Calculated results with some random noise added

crystal; symmetry; system; method; remark; result
alpha-quartz SiO2; P3221; C on Si's site next to interstitial Cu; approximate HSE06; C_Si–Cu_i can rearrange into a lower defect; binding energy (neutral pair from neutral constituents, positive if bound) 1.21 eV
ordered Hf0.5Zr0.5O2; No. 7; W–vacancy complex (W_Hf–v_Hf), ordered alloy structure; approximate HSE06; "the host may rearrange around W_Hf–v_Hf(+1); W_Hf–v_Hf can rearrange into a lower defect; a level of W_Hf–v_Hf may be missing"; charge-state transition level (2-/1+) under the CBM 3.72 eV
diamond cubic silicon; -; Ge–Cl complex (Ge_Si–Cl_i); approximate HSE06; -; binding energy (neutral pair from neutral constituents, positive if bound) 0.35 eV
germania; No. 152; Ca hopping between interstitial positions, α-quartz, 2+ charge state; approximate r²SCAN; -; migration energy (Em) parallel to [0 0 1] 0.61 eV
beta-Si3N4; P63/m; C on N's site next to Hf on Si's site; approximate HSE06; -; charge-state transition level (0/1+) referenced to the VBM 0.65 eV
corundum (aluminum oxide); -; Y–O complex (Y_Al–O_i); approximate HSE06; Y_Al–O_i(-2) is lower with its parts further apart; binding energy (EF at the CBM, positive if bound) 0.75 eV
m-hafnia; -; Mg–Sr complex (Mg_Hf–Sr_Hf); approximate HSE06; "the host may rearrange around Mg_Hf–Sr_Hf(-2); Mg_Hf–Sr_Hf(-4) may not be converged"; charge-state transition level (4-/2-) referenced to the VBM 2.57 eV
h-boron nitride; No. 194; Si–Si complex (Si_B–Si_B); approximate HSE06; Si_B–Si_B(-2) has rearranged away from the named sites; charge-state transition level (2-/0) referenced to the VBM 4.91 eV
Y2O3; Ia-3; In migration by the interstitial mechanism, bixbyite, charge +3; approximate r²SCAN; -; Em (3D) 1.45 eV
germanium-I; -; Al–O complex (Al_Ge–O_i); approximate HSE06; -; binding energy (Al_Ge¹⁻ + O_i⁰ -> (Al_Ge–O_i)¹⁻, positive if bound) 0.67 eV
hexagonal lanthana; No. 164; Sr–vacancy complex (Sr_La–v_La); approximate HSE06; -; binding energy (Sr_La¹⁻ + v_La³⁻ -> (Sr_La–v_La)⁴⁻, positive if bound) 0.19 eV
monoclinic gallium(III) oxide; -; S–Zr complex (S_O–Zr_Ga); approximate HSE06; "S_O–Zr_Ga(+5) may not be converged; the host may rearrange around S_O–Zr_Ga(+5); S_O(+4) may not be converged; the host may rearrange around S_O(+4)"; binding energy (S_O⁴⁺ + Zr_Ga¹⁺ -> (S_O–Zr_Ga)⁵⁺, positive if bound) -1.67 eV
2H-WSe2; P63/mmc; O on Se's site next to a vacancy of W; approximate HSE06; -; charge-state transition level (2-/1-) referenced to the VBM 1.22 eV
zincite (zinc oxide); -; H–H complex (H_i–H_i); approximate HSE06; -; binding energy (EF at the CBM, positive if bound) 0.36 eV
3C-silicon carbide; No. 216; Al–B complex (Al_Si–B_C); approximate HSE06; Al_Si(0) may not be converged; binding energy (neutral pair from neutral constituents, positive if bound) 1.17 eV
rutile tin dioxide; No. 136; Zn–vacancy complex (Zn_Sn–v_O); approximate HSE06; -; binding energy (Zn_Sn¹⁻ + v_O²⁺ -> (Zn_Sn–v_O)¹⁺, positive if bound) 2.02 eV